orthorhombic GeSe (100)/orthorhombic CsS (101) stack by ML-r2SCAN+rVV10 with HSE06 band edges -> valence band offset (GeSe relative to CsS) -0.29 eV